# Properties predicted by machine learning for materials that may not exist (not simulated directly)

Crystal & Space group & Case & Functional & Remark & Result \\
\hline
FeAl2Se4 & P21/c & (011) surface & ML-r2SCAN+rVV10 & - & surface energy 0.44 J m-2 \\
In(101) on a LiAlO₂(100) substrate & - & - & ML-r2SCAN+rVV10 & this method failed a lab check & W_sep 0.36 J m-2 \\
hexagonal NdGa₂(10-11)/ζ-Fe2N-type W₂C(111) junction & - & - & ML-r2SCAN+rVV10 & this method failed a lab check & W_sep 3.16 J m-2 \\
rhombohedral cobalt chromate & R-3 & - & ML-r2SCAN+U & - & compression modulus 46.1 GPa \\
orthorhombic BiLi₂Cs & Pmmn & - & ML-r2SCAN+rVV10 & without LO-TO splitting & highest phonon wavenumber at q = 0 (without LO–TO splitting) 411 cm-1 \\
MgAg3Au4 & I4/mmm & - & ML-DFT-r2SCAN & - & compression modulus 120 GPa \\
Cs2PtZnBi2 & P-4m2 & (112) surface & ML-r2SCAN+rVV10 & - & E_vac − EF 2.90 eV \\
monoclinic Cu₂NiO₄ & C2/c & at a temperature of 300 K & ML-DFT-r2SCAN & - & κ_lat without phonon-isotope scattering 8.5 W m-1 K-1 \\
Mo(110) on a CoSi₂(110) substrate & - & - & ML-r2SCAN+rVV10 & this method failed a lab check & W_sep 4.69 J m-2 \\
rhombohedral Fe₁₁VGe₄ & R-3m & - & ML-DFT-r2SCAN & - & estimated bandgap 0.00 eV \\
InSiTe2 & P4/mmm & (114) surface & ML-DFT-r2SCAN & - & E_vac − EF 4.31 eV \\
rhombohedral Al₅CsO₈ & R-3 & - & ML-DFT-r2SCAN & - & estimated bandgap 5.72 eV \\